# Learned estimates of DFT results (not calculations)

| formula | symmetry | theory | estimated minimum direct band gap [eV] |
|---|---|---|---|
| Nb2 O9 Ra3 Zn1 | P-3m1, no. 164 | ML-r²SCANh | 4.34 |
| As1 Bi3 S6 | Cmc21, no. 36 | ML-r²SCAN+rVV10 | 1.62 |
| Fe1 H2 Na2 O10 P2 V1 | P-1, no. 2 | ML-r²SCAN+U | 1.32 |
| P4Ta4F8 | P21/c | ML-r²SCAN+rVV10 | 1.03 |
| K1 P1 Sr1 | P63mc, no. 186 | ML-r²SCAN+rVV10 | 1.61 |
| B1 O8 Rb1 S2 | P4/ncc, no. 130 | ML-DFT-r2SCAN | 7.22 |
| Be1 O6 V2 | Amm2, no. 38 | ML-DFT-r2SCAN | 2.53 |
| As3 O6 Sc1 | Pc, no. 7 | ML-DFT-HSE06 | 4.41 |
| B1 O5 Sc1 Si1 | P21/c, no. 14 | ML-DFT-r2SCAN | 4.98 |
| Bi1 F3 I1 Rb1 | C2/m, no. 12 | ML-DFT-r2SCAN | 3.56 |
| MgY2Se4 | P63mc | ML-r²SCAN+rVV10 | 2.11 |
| Fe1 K2 Mo1 O4 | P-1, no. 2 | ML-r²SCAN+U | 1.55 |
| Cu1 K2 O4 Ti1 | C2/m, no. 12 | ML-r²SCAN+U | 2.11 |
| Ba1 H1 O3 Y1 | P21/c, no. 14 | ML-DFT-HSE06 | 5.47 |
| O56 P16 Sb1 W7 | P-1, no. 2 | ML-DFT-HSE06 | 1.23 |
| H1 N2 O2 Ra2 V1 | P-3m1, no. 164 | ML-r²SCAN+rVV10 | 2.42 |
| Br27 Cs5 Gd1 K7 Sn6 | C2221, no. 20 | ML-DFT-HSE06 | 2.70 |
| Cr1 Ge1 S3 | P21/m, no. 11 | ML-DFT-HSE06 | 1.20 |
| RbPuV2O8 | C2 | ML-r²SCAN+U | 1.40 |
| Ga1 N3 Sr1 Ti1 | Cc, no. 9 | ML-DFT-HSE06 | 3.69 |
| Cl6 Sb1 Sr1 Tl1 | P312, no. 149 | ML-DFT-HSE06 | 3.98 |
| C27H34O6RuSi3 | R3, no. 146 | ML-r²SCAN+rVV10 | 3.73 |
| Al2 H8 K1 Li1 | R-3m, no. 166 | ML-DFT-HSE06 | 5.89 |
| F2 La2 Se1 Te1 | P-1, no. 2 | ML-DFT-HSE06 | 2.18 |
| Al2 Ca5 P6 | P-3, no. 147 | ML-DFT-HSE06 | 1.47 |
| Hf2 O11 P3 Sb1 | P21/c, no. 14 | ML-r²SCAN+U | 3.35 |
| Fr2LiCoO4 | P21/m | ML-DFT-HSE06 | 2.69 |
| Hf1 Mo1 O6 Zn1 | P-31c, no. 163 | ML-DFT-HSE06 | 3.49 |
| Na2Mg2O3 | P21/c | ML-r²SCAN+rVV10 | 3.16 |
| Cd2 Co1 O6 V1 | I4/mmm, no. 139 | ML-r²SCAN+U | 1.49 |
| Bi1 O6 Ra2 Ta1 | P21/c, no. 14 | ML-DFT-r2SCAN | 2.84 |
| Bi3 Lu1 O6 | Pc, no. 7 | ML-DFT-HSE06 | 3.33 |